None of the values below was calculated or measured; each is a machine-learned estimate of what the named method would yield. Some random noise has been added.

Based on ML-estimated r2SCAN+rVV10, the interfacial work of separation for Pd(111) bonded to CaO(110) with carbon impurities at 3.1e14 cm⁻² in between (remark: this method failed a lab check: a work of adhesion's change between two substrates) is estimated at 2.08 J m-2.
This section concerns Ag(001) on C49-structured TiSi₂(111) with 1.1e15 zirconium atoms per square centimetre between them (remark: not checked against measurements), whose relaxed work of separation in ML-estimated r2SCAN is about 2.27 J m-2.
Using ML-estimated r2SCAN+rVV10, we find that the relaxed separation energy per unit area for the Rh(111)/baddeleyite-structured HfO₂(001) interface after the addition of an amount of fluorine equivalent to 0.77 ML (remark: this method failed a lab check: a work of adhesion's change between two substrates) is 1.91 J m-2.
When TiN(001) deposited over sulfur at a dose of 1.2e15 cm^-2 on Ti-terminated TiB₂(0001) (remark: not checked against measurements) is treated with ML-estimated r2SCAN, the relaxed separation work (lower of the values for leaving the impurity on the film or on the substrate) is 0.85 J m-2.
ML-estimated r2SCAN puts the work of separation (relaxed, with the impurity staying on whichever surface gives the lower energy) for Tl(0001)/MgB₂(101̄1) with magnesium impurities at 8.7e14 cm⁻² between film and substrate (remark: not checked against measurements) at 0.9 J m-2.
The predicted interfacial work of separation for a layer of TiAl(101) on a substrate of polar orthorhombic hafnia-structured HfO₂(210) with silicon at an areal density of 11.4 nm^-2 sandwiched between them (remark: this method failed a lab check: a work of adhesion's change between two substrates), using ML-estimated r2SCAN+rVV10, is 1.03 J m-2.
[ML-estimated r2SCAN+rVV10] The relaxed separation work (lower of the values for leaving the impurity on the film or on the substrate) for the Ni(111)/Ti-terminated Ti₃AlC₂(0001) junction incorporating boron impurities at 3.1e14 cm⁻² (remark: this method has passed no lab check, and failed one on pairs that react) is 5.5 J m-2.
ML-estimated r2SCAN+rVV10 predicts the relaxed separation work for a layer of Ag(001) on a substrate of TiN(001) with nitrogen at a coverage of 0.20 ML sandwiched between them (remark: this method has passed no lab check, and failed one on pairs that react) to be about 1.6 J m-2.
With the ML-estimated r2SCAN+rVV10 functional, the work of separation (relaxed separated slabs minus the joined interface, per unit area, with the impurity on its preferred side) for a film of Ta(110) on corundum-structured Al₂O₃(112̄0) with nitrogen at a coverage of 1 ML at the interface (remark: this method failed a lab check: a work of adhesion's change between two substrates) works out to about 2.1 J m-2.
What does ML-estimated r2SCAN+rVV10 give for the relaxed adhesion energy (work per area to split the interface, minimized over which surface keeps the impurity) of the Sb(0001)-on-GaN(112̄0) interface carrying sulfur at an areal density of 7.0 nm^-2 (remark: this method failed its lab check)? 0.2 J m-2.
[ML-estimated r2SCAN+rVV10] The interfacial work of separation for the Ag(111)/VN(001) interface with sulfur at a coverage of 0.83 ML (remark: this method has passed no lab check, and failed one on pairs that react) is 1.01 J m-2.
Checked the ML-estimated r2SCAN impurity-modified work of separation for NaCl(110) covered first with a sheet density of 1.4e15 oxygen atoms per cm² and then with RuAl(110) (remark: not checked against measurements) and got 0.40 J m-2.
In the ML-estimated r2SCAN+rVV10 description of an interface holding 0.80 ML of boron between Pt(111) and YF₃(010) (remark: this method failed a lab check: a work of adhesion's change between two substrates), the work of separation after relaxation is about 0.3 J m-2.
